We used a machine-learned model to estimate what the named method would give for every value below; these are not calculations or measurements. Some random noise has been added.

Estimated relaxed film-substrate work of separation for the Hf(0001)/Hf-ended aluminium diboride-type HfB2(0001) boundary decorated with 8.4 atoms/nm² of Mn (remark: this method has passed no lab check, and failed one on pairs that react) (surrogate r2SCAN+rVV10): 4.33 J/m2.
As for Pd(001) in contact with rutile-type TiO2(110) across an interface containing 10.5 atoms/nm² of C (remark: not checked against measurements), the work of separation (relaxed separated slabs minus the joined interface, per unit area, with the impurity on its preferred side) with surrogate r2SCAN comes out at 0.70 J/m².
For TiN(110) (rock salt structure) coated with Ta(110), with 12.4 B atoms per square nanometre at the boundary (remark: this method has passed no lab check, and failed one on pairs that react), we find the surrogate r2SCAN+rVV10 interfacial work of separation to be 3.9 J/m2.
The surrogate r2SCAN functional places the relaxed work of separation (cost per unit area of detaching the film, with the impurity on the more favourable face) for the interface between Rh(001) and zircon-type ScPO4(100) containing an amount of O equivalent to 1/2 ML (remark: not checked against measurements) at 0.53 J/m2.
We report the surrogate r2SCAN+rVV10 interfacial work of separation (both surfaces relaxed, impurity retained by the one that binds it more strongly) for an overlayer of Cu(111) on rock salt-type ZrC(001) with 3.0 atoms of F per square nanometre at the buried interface (remark: this method has passed no lab check, and failed one on pairs that react) as 1.28 J/m².
